Machine-learning estimates, not calculations

film of cobalt monogermanide (001) (C2/m) on neodymium metaborate (10-1) (C2/c); ML-r2SCAN+rVV10 (remark: this method failed a lab check: work of separation); work of separation per unit area: 1.04 J/m2
film of LaNi2(110) (Fd-3m) on silver(110) (Fm-3m); ML-r2SCAN+rVV10; work of separation per unit area: 2.21 J/m2
film of YCu5(10-10) (P6/mmm) on Gd2BiO2(001) (I4/mmm); ML-r2SCAN+rVV10; work of separation per unit area: 2.4 J/m2
film of molybdenum diselenide (0001) (P63/mmc) on sodium phosphide (10-10) (P63/mmc); ML-r2SCAN+rVV10; work of separation per unit area: 0.37 J/m2
film of chromium aluminum carbide (0001) (P63/mmc) on MgB9N(0001) (R-3m); ML-r2SCAN+rVV10 (remark: this method failed a lab check: work of separation); work of separation per unit area: 4.94 J/m2
film of NbPd3(101) (I4/mmm) on radium(110) (Im-3m); ML-r2SCAN+rVV10; work of separation per unit area: 2.36 J/m2
film of YRh2(110) (Fd-3m) on Ru7B3(11-20) (P63mc); ML-r2SCAN+rVV10; work of separation per unit area: 4.53 J/m2
Ir(001) on LiYF4(101) (scheelite structure); ML-r2SCAN+rVV10 (remark: this method failed a lab check: a work of adhesion's change between two substrates); interface separation energy: 0.61 J/m2
R-3m PdCoO2(01-12) on I4/mmm MoSi2(001); ML-r2SCAN+rVV10; work of separation per unit area: 2.91 J/m2
film of indium monotelluride (100) (Fm-3m) on iridium monosilicide (011) (Pnma); ML-r2SCAN+rVV10; work of separation per unit area: 1.35 J/m2
film of HoHg(100) (Pm-3m) on lanthanum aluminate (10-14) (R-3c); ML-r2SCAN+rVV10 (remark: this method failed a lab check: work of separation); work of separation per unit area: 2.22 J/m2
Pm-3m NdCd(100) on P6/mmm LaGa2(10-12); ML-r2SCAN+rVV10; work of separation per unit area: 2.28 J/m2